Estimates, from a fitted model

For each compound: ML-estimated dielectric constant; ML-estimated melting point [K]; ML-estimated bulk modulus [GPa]; ML-estimated Debye temperature [K]; ML-estimated modulus of rigidity [GPa]
BrCd (F-43m): 13 675 21.3 130 8
Ti12Ce2Ca9O36: 200 2034 175 620 100
NiNd2K2F10: 8 1257 58 340 30
MoSe1.94S0.06: 14 1495 46.2 260 34
NaSrBO3 (sodium strontium orthoborate): 10 1523 73 430 35
PdFeLiO4: 14 1321 121 460 52
Zn0.3Mg0.7LaGaO4: 18 1825 141 470 67
FeMnLu2O6: 19 1988 175 420 75
ZnPbO3 (Pm-3m, no. 221): 21 1313 159 330 51
Bi2Br3Cl3: 17 528 17.7 130 8
Ni3MgO4: 10 2247 184 660 100
PbFe6O8 (Fm-3m): 25 1560 148 410 52
Rb2TaPMoO8: 12 1449 62 320 35
AgTa0.2Nb0.8O3: 210 1430 149 370 61
LaAu3O6 (C2/m): 11 1464 127 270 43
As2MgO8Zr: 10 1559 100 490 55